Estimates, from a fitted model

# ML-estimated bulk modulus [GPa]; ML-estimated volume per atom [Å^3]; ML-estimated enthalpy of formation ΔH_f [eV/atom]; ML-estimated highest optical phonon frequency [THz]
Co$_{4}$Si$_{2}$O$_{9}$H$_{2}$: 101 10.50 -1.91 64.0
ErAgIr4: 219 16.80 -0.32 7.32
Sb$_{4.7}$Te$_{2.3}$Mo$_{3}$: 105 22.8 -0.19 7.86
tantalum monohydride: 201 10.07 -0.18 42.6
Eu$_{0.06}$La$_{0.94}$B$_{6}$: 169 10.34 -0.55 36.8
ZnSi$_{3}$Se$_{7}$: 24.1 26.0 -0.61 14.9
GaMg$_{4}$La: 45.9 24.4 -0.27 8.16
cubic CeTe$_{6}$ (Pm-3m): 33.7 33.0 -0.61 4.94
ferrous chromate: 70 12.28 -1.72 27.2
NdHf4: 81 24.5 -0.06 4.23
CrH$_{5}$C$_{6}$ClN$_{2}$O$_{4}$: 14.7 12.21 -0.57 93.8
cubic tantalum dihydride (Fm-3m): 187 7.75 -0.14 44.8
TaGdS$_{4}$: 73 21.5 -1.61 12.1
CrSCl: 20.0 20.0 -1.16 11.8
Ga4Si2GeO12: 146 11.46 -2.49 32.0
Fe$_{0.57}$Zr$_{0.4}$F$_{3.43}$: 18.2 14.35 -3.16 20.5